| Formula | Space group | System | Method | Ionization potential [eV] |
|---|---|---|---|---|
| PbFCl-type LaSF(103) surface | - | from the bulk band edges | ML-DFT (r2SCAN) | 5.50 |
| CoSb2F12 | P-1 | (10-4) surface, from the bulk band edges | ML-r2SCAN+U | 9.60 |
| CuIO3 | P21/c | (100) surface, from the bulk band edges | ML-DFT (r2SCAN) | 4.95 |
| Hf3N4(110) surface | I-43m, no. 217 | from the bulk band edges | ML-hybrid DFT (HSE06) | 3.65 |
| NbO(AsO4) | P4/n | (001) surface, from the bulk band edges | ML-hybrid DFT (HSE06) | 10.47 |
| Ba2InAlO5 | Imma | (110) surface, from the bulk band edges | ML-hybrid DFT (HSE06) | 4.61 |
| AgIn3P2Se2(1-30) surface | P-1, no. 2 | from the bulk band edges | ML-r2SCAN+rVV10 | 5.31 |
| HgZnTe2(102) surface | I-42d, no. 122 | from the bulk band edges | ML-r2SCAN+rVV10 | 5.19 |
| Bi2GeO5(100) surface | Cmc21, no. 36 | from the bulk band edges | ML-hybrid DFT (HSE06) | 7.65 |
| MnTa2O6 | Pbcn | (011) surface, from the bulk band edges | ML-DFT (r2SCAN) | 5.47 |
| LaWN3 | Ama2 | (010) surface, from the bulk band edges | ML-hybrid DFT (HSE06) | 5.58 |
| YTaO4(110) surface | C2/c, no. 15 | from the bulk band edges | ML-hybrid DFT (HSE06) | 6.32 |
| ScV4Rh3O16(2-1-13) surface | R3, no. 146 | from the bulk band edges | ML-DFT (r2SCAN) | 6.83 |
| PbBi2Te4(01-12) surface | R-3m, no. 166 | from the bulk band edges | ML-r2SCAN+rVV10 | 4.95 |
| BPS4(001) surface | I222, no. 23 | from the bulk band edges | ML-r2SCAN+rVV10 | 6.08 |
| Sc2OSe2(101) surface | Pnma, no. 62 | from the bulk band edges | ML-hybrid DFT (HSE06) | 6.27 |